Approximate values: calculated results with some random noise added.

Approximate r2SCAN+rVV10 with HSE06 band edges puts the electron barrier from the lower sheet into the upper for BiITe/WSeS bilayer at -0.46 eV.
Question: For ZrSeS on Mo0.75W0.25S2, what is the electron barrier from the lower sheet into the upper in approximate r2SCAN+rVV10 with HSE06 band edges? Answer: -0.75 eV.
Approximate r2SCAN+rVV10 with HSE06 band edges electron barrier from the lower sheet into the upper for GaTe/W$_{0.25}$Mo$_{0.75}$S$_2$ bilayer: 0.63 eV.
For the electron barrier from the lower sheet into the upper of ZrSeS/PtTeSe bilayer, approximate r2SCAN+rVV10 with HSE06 band edges yields about -0.65 eV.
The approximate r2SCAN+rVV10 with HSE06 band edges electron barrier from the lower sheet into the upper for GeBi$_2$Te$_4$/GaS bilayer is -1.0 eV.
Q: What is the approximate r2SCAN+rVV10 with HSE06 band edges electron barrier from the lower sheet into the upper for PtSSe/HfNI bilayer? A: -0.2 eV.
Checked the approximate r2SCAN+rVV10 with HSE06 band edges electron barrier from the lower sheet into the upper for MoSTe on HfSeS (remark: unreliable, as it has next to no gap) and got about 1.08 eV.
Approximate r2SCAN+rVV10 with HSE06 band edges predicts the electron barrier from the lower sheet into the upper for phosphorene/WS$_2$ bilayer to be about 0.37 eV.
Next is GeBi$_2$Te$_4$/PtSe$_2$ bilayer, where approximate r2SCAN+rVV10 with HSE06 band edges puts the electron barrier from the lower sheet into the upper at -1.11 eV.
The approximate r2SCAN+rVV10 with HSE06 band edges number for the electron barrier from the lower sheet into the upper of SiH/Cu$_2$WS$_4$ bilayer is 0.9 eV.
Within the approximate r2SCAN+rVV10 with HSE06 band edges approximation, the electron barrier from the lower sheet into the upper for PdS2 on ZrS2 takes the value about 0.74 eV.
Note that the approximate r2SCAN+rVV10 with HSE06 band edges electron barrier from the lower sheet into the upper for MgAl$_2$Se$_4$/SnS bilayer is about -0.1 eV.
Approximate r2SCAN+rVV10 with HSE06 band edges electron barrier from the lower sheet into the upper for LaOBr on HfSSe: 2.64 eV.
Within approximate r2SCAN+rVV10 with HSE06 band edges, the electron barrier from the lower sheet into the upper for GaS/Sb$_2$Te$_2$Se bilayer comes to about 0.73 eV.
